Estimated by a model fitted to DFT

Task: estimate the ML-predicted HSE06 hybrid DFT result for Cl at the C position next to a Li interstitial (Cl$_\text{C}$–Li$_\text{i}$) in 4H-SiC (remark: shallow levels aren't counted).
Answer: (1+/2+) thermodynamic transition level above the valence band edge 2.3 eV

Task: estimate the ML-estimated HSE06 hybrid DFT result for Ga at the Si position next to Te at the O position (Ga$_\text{Si}$–Te$_\text{O}$) in low quartz (SiO$_{2}$) (remark: shallow levels aren't counted).
Answer: (1+/3+) thermodynamic transition level above the valence band edge 1.01 eV

Task: estimate the ML-estimated HSE06 hybrid DFT result for Y at the In position next to a vacancy on the In sublattice (Y$_\text{In}$–V$_\text{In}$) in c-In$_{2}$O$_{3}$ (remark: shallow levels aren't counted).
Answer: (3-/0) thermodynamic transition level above the valence band edge 2.14 eV

Task: estimate the ML-HSE06 hybrid DFT result for Br on O's site next to Si on Hf's site in HfZrO4 (space group Pc) (an ordered alloy) (remark: shallow levels aren't counted).
Answer: (1-/1+) thermodynamic transition level above the valence band edge 4.91 eV

Q: What does estimated HSE06 hybrid DFT give for As on O's site next to I on O's site in α-Al2O3 (space group R-3c) (remark: shallow levels aren't counted)?
A: The (2-/0) thermodynamic transition level above the valence band edge is 7.53 eV.

Task: estimate the ML-estimated HSE06 hybrid DFT result for Mg on Hf's site next to Mn on Hf's site in monoclinic HfO2 (space group P21/c) (remark: shallow levels aren't counted).
Answer: (4-/3-) thermodynamic transition level above the valence band edge 3.43 eV